Estimates for ideal, clean interfaces

SrSn(010)/Ba₂ZnBi₂(010) junction
functional: ML-r2SCAN+rVV10
remark: this method failed a lab check: work of separation
work of separation: 0.5 J/m²

TiO₂(101) (I4₁/amd)/RbDyO₂(101̄4) junction
functional: ML-r2SCAN+rVV10
work of separation: 1.1 J/m²

cubic LaAlO₃(110)/YScO₃(100) junction
functional: ML-r2SCAN+rVV10
work of separation: 3.4 J/m²

TiRu(100)/Nb₅Te₄(100) junction
functional: ML-r2SCAN+rVV10
work of separation: 2.2 J/m²

Cu(100)/Cr₃C₂(100) junction
functional: ML-r2SCAN+rVV10
work of separation: 3.7 J/m²

Co₂FeSi(110)/NiSi₂(110) junction
functional: ML-r2SCAN+rVV10
work of separation: 3.6 J/m²

Pm-3m VRh3(111) on C2/m TaTe2(20-1)
functional: ML-r2SCAN+rVV10
work of separation: 1.8 J/m²

HfSi(001)/FeB(210) junction
functional: ML-r2SCAN+rVV10
work of separation: 2.7 J/m²

film of Ta(110) on ZnWO₄(010)
functional: ML-r2SCAN+rVV10
remark: this method failed a lab check: a work of adhesion's change between two substrates
work of separation: 2.2 J/m²

hexagonal Co(101̄0)/ThRh₃(110) junction
functional: ML-r2SCAN+rVV10
work of separation: 4.4 J/m²

β-W(100)/Ca₃VN₃(100) junction
functional: ML-r2SCAN+rVV10
remark: this method failed a lab check: work of separation
work of separation: 2.3 J/m²

Ca(100)/monoclinic HfO₂(111) junction
functional: ML-r2SCAN+rVV10
remark: this method failed a lab check: work of separation
work of separation: 1.1 J/m²

Fd-3m CoAl2O4(100) on Pm-3m Na3OCl(100)
functional: ML-r2SCAN+rVV10
work of separation: 2 J/m²

Ni(100)/Ta₂Se₃(101̄) junction
functional: ML-r2SCAN+rVV10
work of separation: 1.8 J/m²

Mo₅Si₃(110)/GaO₂H(100) junction
functional: ML-r2SCAN+rVV10
remark: this method failed a lab check: work of separation
work of separation: 1.3 J/m²

film of Y(0001) on Sr-terminated SrMoO₃(001)
functional: ML-r2SCAN+rVV10
remark: this method has passed no lab check, and failed one on pairs that react
work of separation: 1.7 J/m²